{"compound": "zinc fluoride (100) on a zinc-blende boron nitride (100) substrate, fit 2", "method": "ML-r2SCAN+rVV10", "remark": "this method failed a lab check", "work of separation [J/m2]": 3.22}
{"compound": "Zr3Al4Zn4Ga12Ru", "space_group": "R-3m", "method": "ML-DFT-r2SCAN", "predicted electronic band gap [eV]": 0.00}
{"compound": "Cd2ZnTe3", "space_group": "Cc", "system": "substitutional Al impurity at the Zn site (AlZn)", "method": "ML-DFT-HSE06", "remark": "further charges may be stable", "(0/1+) level relative to the valence band maximum [eV]": 1.77}
{"compound": "CaTeO4 (calcium tellurate)", "space_group": "P2/c", "method": "ML-r2SCANh", "static dielectric constant": 10.5}
{"compound": "ZrOs2/aluminum nitride (0001) contact", "method": "ML-r2SCAN with HSE06 band edges", "remark": "this method failed a lab check", "E_c − E_F at the interface [eV]": 2.89}
{"compound": "TaRhAu2", "space_group": "Pmma", "method": "ML-DFT-r2SCAN", "bulk modulus [GPa]": 199}
{"compound": "Fe2AlSi", "space_group": "P21", "system": "Si/Al site exchange, charge: 0", "method": "ML-DFT-r2SCAN", "defect formation energy E_form of a closely spaced antisite pair [eV]": 0.11}
{"compound": "Ni3BeO4", "space_group": "Pmn21", "method": "ML-DFT-r2SCAN", "κ_L (avg., isotopically pure, 300 K, r2SCAN-BTE) [W/m·K]": 24.1}